Within ML-r²SCAN with HSE06 band edges, RuO2 on top of CdS(000-1) (remark: this method failed a lab check) is found to have an electron barrier of 0.90 eV.
Within ML-r2SCAN, the (211) surface of Pt2RhS4 (Imma) is found to have a work function of 5.43 eV.
Within ML-r2SCAN, Be6AlZn2PN8 (Pmn21) is found to have an electronic permittivity by r2SCAN of 4.64.
Within ML-r2SCAN, the (10-11) surface plane of V4SiC3 (P63/mmc) is found to have a surface energy of 2.10 J/m².
Within ML-r²SCAN+rVV10, TaGe (Cmcm) is found to have a bulk modulus of 185 GPa.
CuMnFeO4 (P3) was studied in ML-HSE06, where its electronic permittivity equals 9.3.
YB12 on top of F-terminated diamond(001) was studied in ML-r²SCAN with HSE06 band edges (remark: this method failed a lab check), where its electron barrier equals 1.11 eV.
Within ML-r2SCAN, GaCrSe2 (R3m) is found to have a plasma frequency of 1.08 eV.